Estimated by a model fitted to DFT

When the vanadium nitride (001)/copper(001) interface is calculated with ML-estimated r2SCAN+rVV10 (remark: this method has passed no lab check, and failed one on pairs that react), the work of separation (WoS) is 1.9 J/m2.
We ran ML-estimated r2SCAN+rVV10 on the potassium chloride (001)/CuZn(110) interface (remark: this method failed a lab check: a work of adhesion's change between two substrates) and found that its work of separation (WoS) is 0.3 J/m2.
We ran ML-estimated r2SCAN+rVV10 on RuAl(110) on Y-ended YB2(0001) (aluminium diboride structure) (remark: this method has passed no lab check, and failed one on pairs that react) and found that its work of separation (WoS) is 3.4 J/m2.
When B32 LiGa(111) with a cubic yttrium dodecaboride (100) overlayer is calculated with ML-estimated r2SCAN+rVV10, the work of interfacial separation is 2 J/m2.
We ran ML-estimated r2SCAN+rVV10 on P4/mmm NbRu(110) on Fd-3m HfMo2(100) and found that its work of interfacial separation is 5.1 J/m2.
When orthorhombic hafnium monosilicide (210) with a WC-type zirconium monotelluride (10-11) overlayer is calculated with ML-estimated r2SCAN+rVV10, the work of interfacial separation is 2.3 J/m2.
We ran ML-estimated r2SCAN+rVV10 on rhombohedral sodium nitrate (11-20) with a tetragonal tin(100) overlayer (remark: this method failed a lab check: work of separation) and found that its work of interfacial separation is 0.3 J/m2.
We ran ML-estimated r2SCAN+rVV10 on orthorhombic AgCu2PS4(010) with a body-centered cubic tungsten(100) overlayer (remark: this method failed a lab check: work of separation) and found that its work of interfacial separation is 3.2 J/m2.
When B1 terbium monotelluride (100) with a cubic ruthenium aluminide (110) overlayer is calculated with ML-estimated r2SCAN+rVV10, the work of interfacial separation is 2.1 J/m2.
We ran ML-estimated r2SCAN+rVV10 on tetragonal molybdenum dioxide (100) with an orthorhombic BaPd(010) overlayer and found that its work of interfacial separation is 1.5 J/m2.
When the Ru-terminated ruthenium monosilicide (111)/ruthenium aluminide (110) interface is calculated with ML-estimated r2SCAN+rVV10 (remark: this method has passed no lab check, and failed one on pairs that react), the work of separation (WoS) is 3.8 J/m2.
We ran ML-estimated r2SCAN+rVV10 on Cu3Au-type NbIr3(100) with a hexagonal Ti2GaC(0001) overlayer and found that its work of interfacial separation is 6.4 J/m2.